# Predictions of a model fitted to DFT for known or invented materials

When R-3m AgScO2(01-12) on Pm-3m BaSnO3(110) is calculated with ML-r2SCAN+rVV10 (remark: this method failed a lab check), the ideal work of separation (W$_{sep}$) is 1.28 J/m².
We ran ML-r2SCAN+U on K$_{2}$NiNp$_{3}$O$_{12}$ (space group P$\bar{1}$, No. 2) and found that its effective mass of holes is 10.7 m_e.
We ran ML-HSE06 + SOC on the In$_{x}$Al$_{1-x}$As (x = 0.375)/InAs interface (substrate: GaSb(110)) (remark: this method failed a lab check) and found that its band offset CBM(InAs) − CBM(In$_{0.375}$Al$_{0.625}$As) is -0.54 eV.
When N$_{4}$C$_{3}$ (space group I$\bar{4}$3d, No. 220) is calculated with ML-r2SCAN, the isotopically pure average lattice thermal conductivity at 300 K (r2SCAN, BTE) is 8.1 W/mK.